Machine-learning estimates for materials that may not exist (not simulated directly).

## Cu$_4$Ge$_5$S$_3$(001) surface [No. 1]
ML-r2SCAN+rVV10 results
surface energy per unit area: 0.7 J m-2

## CaMo$_4$O$_{14}$Sr(001) surface [No. 2]
ML-DFT-r2SCAN results
surface energy per unit area: 0.3 J m-2

## AsISeSnTh(001) surface [No. 129]
ML-DFT-r2SCAN results
surface energy per unit area: 0.0 J m-2

## Cu$_3$MnPd$_2$(010) surface [No. 70]
ML-DFT-r2SCAN results
surface energy per unit area: 1.7 J m-2